Estimates for ideal, clean interfaces

1. Immm Nb3B4(001) on R-3m PtCoO2(0001): ML-predicted r²SCAN+rVV10 interfacial work of separation 6.48 J/m2
2. cubic BaMoO₃(100) covered by hexagonal Tc(0001): ML-predicted r²SCAN+rVV10 interfacial work of separation 2.83 J/m2
3. Mo(110) on VC(001) (rock salt structure): ML-predicted r²SCAN+rVV10 (remark: this method has passed no lab check, and failed one on pairs that react) interfacial work of separation 4.14 J/m2
4. Pbam Ru5Si3(100) on C2/m As2Te3(100): ML-predicted r²SCAN+rVV10 (remark: this method failed a lab check: work of separation) interfacial work of separation 2.82 J/m2
5. P42/mnm V8N(100) on Fm-3m CoSi2(110): ML-predicted r²SCAN+rVV10 interfacial work of separation 4.89 J/m2
6. AgMg(110) on Si-ended Mo5Si3(110) (W5Si3 structure): ML-predicted r²SCAN+rVV10 (remark: this method has passed no lab check, and failed one on pairs that react) interfacial work of separation 2.01 J/m2
7. cubic LaB₆(111) covered by trigonal PtSe₂(0001): ML-predicted r²SCAN+rVV10 interfacial work of separation 0.67 J/m2
8. Fm-3m Th(100) on Fm-3m DyH2(111): ML-predicted r²SCAN+rVV10 interfacial work of separation 1.61 J/m2
9. cubic HfRu(110) covered by tetragonal Ti₃Ge(110): ML-predicted r²SCAN+rVV10 interfacial work of separation 3.47 J/m2
10. hexagonal Tm(0001) covered by hexagonal NiSb(101̄0): ML-predicted r²SCAN+rVV10 interfacial work of separation 2.9 J/m2
11. cubic Cs₂TeBr₆(111) covered by hexagonal Co(0001): ML-predicted r²SCAN+rVV10 (remark: this method failed a lab check: work of separation) interfacial work of separation 0.94 J/m2
12. Sn(100) on a MoSi₂(001) (molybdenum disilicide structure) substrate: ML-predicted r²SCAN+rVV10 (remark: this method has passed no lab check, and failed one on pairs that react) interfacial work of separation 1.59 J/m2